TlAg₄₇S₂₄ [Amm2, #38], silver vacancy (VAg) by ML-HSE (remark: further charges may be stable) -> E(1-/0) - E_VBM 0.06 eV
Li3CuS2 [Ibam], Ho on Li's site by ML-DD-RSH-CAM (remark: further charges may be stable; 4f levels left out) -> E(1-/0) - E_VBM 3.66 eV
CaMnHf₂Se₆ [P1̄, #2], lithium substituting for calcium (LiCa) by ML-r²SCAN with HSE06 band edges (remark: further charges may be stable) -> E(1-/0) - E_VBM 0.09 eV
NaTbZnSe₃ [Cmcm, #63], zinc on the sodium site (ZnNa) by ML-HSE (remark: further charges may be stable; 4f levels left out) -> E(1-/0) - E_VBM 1.87 eV
BaSe [Fm-3m], N on Se's site by ML-r²SCAN+rVV10 with HSE06 band edges (remark: further charges may be stable) -> E(1-/0) - E_VBM 1.79 eV
NiHf₂O₅ [Pc, #7], niobium substituting for hafnium (NbHf) by ML-HSE (remark: further charges may be stable) -> E(1-/0) - E_VBM 3.94 eV
CsNbB2O6 [Pmn21], interstitial H by ML-HSE (remark: further charges may be stable) -> E(1-/0) - E_VBM 4.33 eV
MoTe2 [P63/mmc], Cl on Te's site by ML-r²SCAN+rVV10 with HSE06 band edges (remark: further charges may be stable) -> E(1-/0) - E_VBM 1.25 eV
Ti₃SiO₈ [I4̄2m, #121], chromium substituting for titanium (CrTi) by ML-r²SCAN with HSE06 band edges (remark: further charges may be stable) -> E(1-/0) - E_VBM 2.30 eV
rubidium cadmium tribromide [P6₃/mmc, #194], lithium substituting for cadmium (LiCd) by ML-DD-RSH-CAM (remark: further charges may be stable) -> E(1-/0) - E_VBM 1.52 eV
yttrium orthoniobate [P2/c, #13], niobium vacancy (VNb) by ML-HSE (remark: further charges may be stable) -> E(1-/0) - E_VBM 2.15 eV
Ba3MgSb2O9 [P63/mmc], K on Ba's site by ML-r²SCAN with HSE06 band edges (remark: further charges may be stable) -> E(1-/0) - E_VBM 0.83 eV
Ra₃(PO₄)₂ [R3̄m, #166], oxygen self-interstitial (Oᵢ) by ML-HSE (remark: further charges may be stable) -> E(1-/0) - E_VBM 3.29 eV
zinc metaphosphate [C2/c, #15], lithium substituting for zinc (LiZn) by ML-r²SCAN with HSE06 band edges (remark: further charges may be stable) -> E(1-/0) - E_VBM 1.72 eV
Sn2GeRuS4 [Cc], Ge vacancy by ML-r²SCAN+rVV10 with HSE06 band edges (remark: further charges may be stable) -> E(1-/0) - E_VBM 0.47 eV
zinc monoselenide [F4̄3m, #216], lithium substituting for zinc (LiZn) by ML-HSE (remark: further charges may be stable) -> E(1-/0) - E_VBM 0.08 eV
KNaAu₂O₄ [C2/m, #12], gold on the sodium site (AuNa) by ML-r²SCAN with HSE06 band edges (remark: further charges may be stable) -> E(1-/0) - E_VBM 2.47 eV
HgGa₄Sb₄Te [R3m, #160], carbon substituting for antimony (CSb) by ML-HSE (remark: further charges may be stable) -> E(1-/0) - E_VBM 0.02 eV
Cu2MoO4 [Fddd], Mg on Mo's site by ML-HSE (remark: further charges may be stable) -> E(1-/0) - E_VBM 0.65 eV
Bi₂TeS₂ [P321, #150], rhodium substituting for sulfur (RhS) by ML-r²SCAN with HSE06 band edges (remark: further charges may be stable) -> E(1-/0) - E_VBM 0.60 eV
Cd₂Si₂SbAs₃ [C2, #5], arsenic vacancy (VAs) by ML-r²SCAN with HSE06 band edges (remark: further charges may be stable) -> E(1-/0) - E_VBM 0.45 eV
In2AlN3 [Cmc21], Mg on In's site by ML-r²SCAN with HSE06 band edges (remark: further charges may be stable) -> E(1-/0) - E_VBM 0.37 eV
C₁₃H₁₅FN₂O₂ [C2/c, #15], sulfur substituting for fluorine (SF) by ML-r²SCAN+rVV10 with HSE06 band edges (remark: further charges may be stable) -> E(1-/0) - E_VBM 2.54 eV
Ag₂GeSiSe₃S [Cm, #8], silver vacancy (VAg) by ML-r²SCAN+rVV10 with HSE06 band edges (remark: further charges may be stable) -> E(1-/0) - E_VBM 0.06 eV
Ti2RhIrAs2 [Pm], C on As's site by ML-HSE (remark: further charges may be stable) -> E(1-/0) - E_VBM 0.31 eV
Cu₂HgGeTe₄ [Pmn2₁, #31], copper on the mercury site (CuHg) by ML-r²SCAN with HSE06 band edges (remark: further charges may be stable) -> E(1-/0) - E_VBM 0.00 eV
SrSi(AsO4)2 [C2/m], C on O's site by ML-r²SCAN with HSE06 band edges (remark: further charges may be stable) -> E(1-/0) - E_VBM 3.74 eV
barium tetrafluoroborate [C2/m, #12], potassium substituting for barium (KBa) by ML-HSE (remark: further charges may be stable) -> E(1-/0) - E_VBM 1.33 eV
NaPbB₅O₉ [P2₁/c, #14], mercury substituting for lead (HgPb) by ML-DD-RSH-CAM (remark: further charges may be stable) -> E(1-/0) - E_VBM 4.89 eV
Cs₂Ni₃Se₄ [Ibam, #72], nitrogen substituting for selenium (NSe) by ML-r²SCAN+rVV10 with HSE06 band edges (remark: further charges may be stable) -> E(1-/0) - E_VBM 1.23 eV
silicon(IV) oxide [P3₂21, #154], zirconium substituting for silicon (ZrSi) by ML-HSE (remark: further charges may be stable) -> E(1-/0) - E_VBM 7.32 eV
Nb2SiTe4 [P21/c], Mo on Te's site by ML-HSE (remark: further charges may be stable) -> E(1-/0) - E_VBM 0.20 eV